Values estimated by a neural network for known or invented materials (not first-principles results):

Calculations on amorphous Al-Mg-O-N (cation ratio Al:Mg = 67:33, N/(N+O) = 0.7) with ML-DFT (r2SCAN) (remark: a learned potential made the glass) yield a static dielectric constant of 10.3.
With ML-DFT (r2SCAN), we obtain for amorphous BPTaOx (B:P:Ta = 65:22:13) (remark: a learned potential made the glass) a static dielectric constant of 5.51.
Calculations on amorphous SnPbScOx (Sn:Pb:Sc = 65:28:7) with ML-DFT (r2SCAN) (remark: a learned potential made the glass) yield a static dielectric constant of 16.7.
Calculations on amorphous Hf-W-O-N (cation ratio Hf:W = 66:34, N/(N+O) = 0.23) with ML-DFT (r2SCAN) (remark: a learned potential made the glass) yield a static dielectric constant of 18.9.